# Predictions of a model fitted to DFT for real and hypothetical materials

Within an ML model of a dielectric-dependent hybrid + SOC, the β-Al0.5In0.25Ga1.25O3/β-AlGaO3 heterojunction grown on β-Al0.25Ga1.75O3(010) (remark: this method failed a lab check) is found to have a valence band lineup (first layer measured from the second layer) of 0.1 eV.
the SrZr0.5Sn0.5O3/K0.5Ag0.5NbO3 heterojunction grown on SrTiO3(001) was studied in an ML model of a dielectric-dependent hybrid + SOC (remark: this method failed a lab check), where its valence band lineup (first layer measured from the second layer) equals -1.1 eV.
Within an ML model of a dielectric-dependent hybrid + SOC, LaAlO3/NaSbO3 on NaTaO3(001) (remark: this method failed a lab check) is found to have a valence band lineup (first layer measured from the second layer) of 0.8 eV.
the Ca0.5Pb0.5Zr0.75Sn0.25O3/Ca0.5Pb0.5SnO3 heterojunction grown on BaSnO3(001) was studied in an ML model of a dielectric-dependent hybrid + SOC (remark: this method failed a lab check), where its valence band lineup (first layer measured from the second layer) equals 0.3 eV.